Surrogate-model predictions

compound; method; remark; work of separation [J/m^2]
hexagonal Co(0001)/Na3OCl(100) stack; ML-r²SCAN+rVV10; this method failed a lab check: work of separation; 0.99
ErMg(110)/Ag(111) stack; ML-r²SCAN+rVV10; -; 2.3